Machine-learning estimates, not calculations

4H-SiC (P63mc), H on C's site next to Sn on Si's site by ML-predicted HSE06 => Eb for neutral defects (positive means attraction) 1.14 eV
monoclinic hafnium oxide (P21/c), defect pair of Li at an interstitial site and Mn at an interstitial site (Li_i–Mn_i) by ML-estimated HSE06 => Eb for neutral defects (positive means attraction) 1.53 eV